README: all listed values are machine-learned estimates of what the stated method would give and should not be cited as calculations or measurements. Some random noise has been added.

Next is an interface holding S at an areal density of 8.2 nm^-2 between TiN(001) and Ti-ended 312 MAX-type Ti3AlC2(0001) (remark: not checked against measurements), where ML-predicted r2SCAN puts the work of separation (relaxed, with the impurity staying on whichever surface gives the lower energy) at 0.9 J/m2.
Result for substitutional Ru on the Ge site next to Cl substituting for Ge in Ge, ML-predicted HSE06 level, pair dissociation energy (energy needed to split the neutral pair into isolated neutral defects): about 1.15 eV.
When the Mn-on-Ge substitution directly beside interstitial Co in SiGe (F-43m) (remark: all defects neutral) is treated with ML-predicted HSE06, the defect-pair binding energy is 1.79 eV.
In ML-predicted r2SCAN, the film-substrate work of separation (including relaxation, with the impurity remaining on the surface where it is more stable) associated with Rh(111) on rutile-type TiO2(101) with Mg at 3.0 atoms per nm² where the two meet (remark: not checked against measurements) is 1.01 J/m2.
ML-predicted r2SCAN work of separation for ζ-Fe2N-type W2C(111) covered first with 7.1 S atoms per square nanometre and then with Sn(100) (remark: not checked against measurements): 0.6 J/m².
When the Cu_i defect at the Ru/Si(110) interface (remark: an idealized interface) is treated with ML-predicted r2SCAN, the dopant segregation energy (positive if the dopant prefers the semiconductor interior to every interface site) is about -1.5 eV.
Using ML-predicted HSE06, we find that the pair dissociation energy (energy needed to split the neutral pair into isolated neutral defects) for a complex of the S_i defect and one Co atom in place of a host Ge atom at nearest-neighbour separation in SiGe, ordered as zinc blende (the real alloy is random) is 1.49 eV.
If you need the minimum segregation energy (interface minus semiconductor interior, at the most favourable site) for the Ti interstitial at the interface that Ge(001) forms with Au (remark: an idealized interface), ML-predicted r2SCAN gives about -3.3 eV.
For the Bi_Ge substitutional defect where amorphous Al2Si2O7 meets Ge(001) (remark: an idealized interface; a learned potential made the glass), the segregation energy (negative when the best interface site is more stable than a site inside the semiconductor) at the ML-predicted r2SCAN level of theory is -0.89 eV.
For a system consisting of Be at a site normally held by Si located at the Si(110)/HfOs boundary (remark: an idealized interface), the ML-predicted r2SCAN best-site segregation energy is -2.38 eV.
For the pair stabilization energy (energy saved by combining two neutral defects into a neutral complex) for the nearest-neighbour pair of the Nb_Y substitutional defect and a single Al interstitial in Y2O3 (Ia-3), the ML-predicted HSE06 value is 0.46 eV.
The pair binding energy (neutral charge states, negative if unbound) that ML-predicted HSE06 assigns to the 1NN complex of Ga at a site normally held by Y with the Au_Y substitutional defect in Y2O3 is about 0.5 eV.
Note on an empty Si lattice site in SiGe, ordered as zinc blende (the real alloy is random) after capturing the Nb interstitial: binding energy (separated minus paired, all defects neutral) with ML-predicted HSE06 is 2.63 eV.
Property: relaxed separation energy per unit area; system: Nb(110) in contact with LaOCl(001) (matlockite structure) across an interface containing O at 1/4 monolayer coverage (remark: not checked against measurements); ML-predicted r2SCAN value: 0.66 J/m².
ML-predicted r2SCAN | a single Se atom replacing Si at the buried interface of Na (bcc)-covered Si(110) (remark: an idealized interface) | interface segregation energy | -2.7 eV
Applied to W at an interstitial site as a nearest neighbour of S substituting for O in litharge-type SnO, ML-predicted HSE06 gives the binding energy (separated minus paired, all defects neutral) as -0.2 eV.
The ML-predicted HSE06 value of the pair binding strength (energy by which the neutral pair lies below its separate neutral constituents) for the nearest-neighbour configuration of Y at a site normally held by W and an extra Na atom between lattice sites in bulk 2H-WS2 is 1.3 eV.
The binding energy (energy released when two neutral defects form a neutral pair) that ML-predicted HSE06 assigns to Pd occupying one Ge site and Sc at an interstitial site in adjacent positions in the SiGe lattice is about 1.8 eV.
